RuAs3O9 (P-1, no. 2) by ML-r²SCAN+U, with HSE06's ε∞ -> total (electronic + ionic) dielectric constant 6.3
Mg5Re2H12 (R-3m) by ML-r2SCAN meta-GGA -> total (electronic + ionic) dielectric constant 14
neodymium gadolinium gallium oxide NdGdGa6O12 (P-1, no. 2) by ML-HSE06 hybrid DFT -> total (electronic + ionic) dielectric constant 14
La3SnO6 (R3) by ML-r²SCANh -> total (electronic + ionic) dielectric constant 22
hafnium nitride Hf3N4 (I-43d, no. 220) by ML-r2SCAN meta-GGA -> total (electronic + ionic) dielectric constant 40
Be2AlNbO6 (R-3) by ML-r2SCAN meta-GGA -> total (electronic + ionic) dielectric constant 19
KLiMoSe2O2 (P-1) by ML-r²SCAN and r²SCAN+rVV10 -> total (electronic + ionic) dielectric constant 7
Sn7Se12S2 (I-4) by ML-HSE06 hybrid DFT -> total (electronic + ionic) dielectric constant 13
RbLi2BO3 (Pmmn) by ML-r2SCAN meta-GGA -> total (electronic + ionic) dielectric constant 7
manganese iron scandium oxide MnFeSc2O6 (P31m, no. 157) by ML-r2SCAN meta-GGA -> total (electronic + ionic) dielectric constant 22
HgSbC (Pna2_1, no. 33) by ML-r²SCANh -> total (electronic + ionic) dielectric constant 17
YSeF (P4/nmm, no. 129) by ML-r2SCAN meta-GGA -> total (electronic + ionic) dielectric constant 17
ZnSiO3 (P-1, no. 2) by ML-r2SCAN meta-GGA -> total (electronic + ionic) dielectric constant 6.5
YCdPSe (P3m1, no. 156) by ML-r²SCAN and r²SCAN+rVV10 -> total (electronic + ionic) dielectric constant 16
Sr2Y2CuPtSe2O4 (P-1, no. 2) by ML-r²SCAN and r²SCAN+rVV10 -> total (electronic + ionic) dielectric constant 19
Sr2NiSbO6 (I4/m, no. 87) by ML-r²SCAN, with HSE06's ε∞ -> total (electronic + ionic) dielectric constant 18